To the reader: each result here is what a machine-learned model estimates the named functional would give, not a calculation or measurement. Some random noise has been added.

Property: neutral-pair binding energy (positive when the pair is more stable than its separate neutral parts); system: the H interstitial in the first coordination shell of a substitutional Ni atom in germanium; estimated HSE06 value: 2.0 eV.
Estimated HSE06 | the 1NN complex of Zn occupying one Ge site with the O-on-Ge substitution in SiGe (F-43m) | pair dissociation energy (energy needed to split the neutral pair into isolated neutral defects) | about 0.97 eV
For reference, the estimated r2SCAN interfacial dopant segregation energy for substitutional In on the Si site at the plane of contact between IrGe and SiGe(110) (remark: an idealized interface) is -0.83 eV.
Evaluating the binding energy (cost of moving the two defects far apart, all species neutral) for a pair of adjacent defects in cubic BN comprising interstitial Cl and a single Br atom replacing N with estimated HSE06 gives 3.43 eV.
What does estimated r2SCAN give for the best-site segregation energy (interface minus semiconductor interior) of one S atom in place of a host Si atom in the interfacial region of HfRu/Si(110) (remark: an idealized interface)? about -2.4 eV.
